A fitted model's guesses for materials that may not exist

Task: estimate the ML-r2SCAN+rVV10 result for AuLa6Te5 in No. 12.
Answer: ρλ along the worst axis 49.6 ×10⁻¹⁶ Ω m²

Q: What does ML-r2SCAN+rVV10 give for I4$_{1}$/amd Sn(100)/C2/c Bi$_{2}$Se$_{3}$O$_{10}$(110)?
A: The shortest interatomic distance across the interface is 2.34 Å.

Q: What does ML-r2SCAN give for rhombohedral Mg$_{2}$Hf$_{3}$N in R3m?
A: The E-modulus is 139 GPa.

Task: estimate the ML-r2SCAN result for Sc4Nb2ZnGa3Pt5 in P4/mmm.
Answer: net magnetization 0.000 Bohr magnetons per atom

Q: What does ML-r2SCAN give for Al6Bi3Cl2O12F in P-1 (at 300 K)?
A: The isochoric volumetric heat capacity is 2.26 MJ/(m³ K).

Task: estimate the ML-r2SCAN result for La2PtAl3 in Pmm2.
Answer: unscreened free-electron (Drude) plasma energy 3.16 eV

Q: What does ML-r2SCAN shifted to the HSE06 gap give for orthorhombic Nb$_{2}$Mo$_{2}$O$_{11}$ in P2$_{1}$2$_{1}$2?
A: The predicted absorption onset relative to the band gap is 0.439 eV.

Q: What does ML-r2SCAN+U give for Mg4RhCu3 in P4/mmm?
A: The magnon energy bandwidth is 178 meV.